According to ML-r2SCAN+rVV10, Ni(111) on VB(101) (CrB structure) has an interfacial separation of 1.51 Å.
At the ML-r2SCAN+rVV10 level, Cr(110) on B-ended MgB2(10−14) (aluminium diboride structure) shows an interfacial separation of 1.29 Å.
According to ML-r2SCAN+rVV10, Ni(111) bonded to TiSi2(111) (C49 structure) has an interfacial separation of 1.52 Å.
According to ML-r2SCAN+rVV10, Re(0001) on KCl(110) (rock salt structure) has an interfacial separation of 2.68 Å.
At the ML-r2SCAN+rVV10 level, Co(0001) bonded to Ta2C(0001) (anti-CdI2 type) shows an interfacial separation of 2.17 Å.
According to ML-r2SCAN+rVV10, Os(0001) on TiO2(101) (rutile structure) has an interfacial separation of 1.85 Å.
According to ML-r2SCAN+rVV10, Pt(001) on TaSi2(10−11) (C40 structure) has an interfacial separation of 1.31 Å.
According to ML-r2SCAN+rVV10, Zn(0001) bonded to ZnGa2O4(001) (spinel type) has an interfacial separation of 2.08 Å.
According to ML-r2SCAN+rVV10, CuZn(110) on YTaO4(−111) (M′-fergusonite structure) has an interfacial separation of 2.07 Å.
According to ML-r2SCAN+rVV10, Pt(111) bonded to B-terminated ZrB2(0001) (aluminium diboride type) has an interfacial separation of 1.95 Å.
At the ML-r2SCAN+rVV10 level, Tl(0001) on MgF2(100) (rutile structure) shows an interfacial separation of 2.99 Å.
At the ML-r2SCAN+rVV10 level, CuZn(110) bonded to In2O3(0001) (corundum structure) shows an interfacial separation of 1.98 Å.
According to ML-r2SCAN+rVV10, Cu3Au(111) bonded to GaPO4(01−12) (berlinite type) has an interfacial separation of 1.88 Å.
At the ML-r2SCAN+rVV10 level, Co(0001) bonded to TiSi-terminated Ti5Si3(0001) (Mn5Si3 type) shows an interfacial separation of 1.79 Å.
At the ML-r2SCAN+rVV10 level, Sb(0001) bonded to MgF2(110) (rutile type) shows an interfacial separation of 2.59 Å.
According to ML-r2SCAN+rVV10, Sb(0001) bonded to Sn-terminated SrSnO3(010) (orthorhombic perovskite type) has an interfacial separation of 2.11 Å.
At the ML-r2SCAN+rVV10 level, Sb(0001) on LiTaO3(10−10) (lithium niobate structure) shows an interfacial separation of 2.35 Å.
According to ML-r2SCAN+rVV10, NiAl(110) on NaF(001) (rock salt structure) has an interfacial separation of 2.42 Å.
According to ML-r2SCAN+rVV10, Ta(110) on BaF2(111) (fluorite structure) has an interfacial separation of 2.20 Å.
According to ML-r2SCAN+rVV10, Cd(0001) bonded to BaO-terminated BaSnO3(001) (cubic perovskite type) has an interfacial separation of 2.97 Å.
According to ML-r2SCAN+rVV10, Cr(110) bonded to WSi2(101) (molybdenum disilicide type) has an interfacial separation of 1.88 Å.
At the ML-r2SCAN+rVV10 level, AgMg(110) on La-ended La2SiO5(010) (X1 oxyorthosilicate structure) shows an interfacial separation of 2.12 Å.
At the ML-r2SCAN+rVV10 level, Nb(110) on MgTiO3(10−14) (ilmenite structure) shows an interfacial separation of 1.35 Å.
According to ML-r2SCAN+rVV10, Ce(111) bonded to LaScO3(001) (orthorhombic perovskite type) has an interfacial separation of 1.74 Å.